Estimated by a model fitted to DFT

| formula | space group | system | method | migration barrier [eV] |
|---|---|---|---|---|
| 4H-silicon carbide | P6₃mc | interstitial nitrogen diffusion, singly positive | ML-predicted r²SCAN | 2.52 |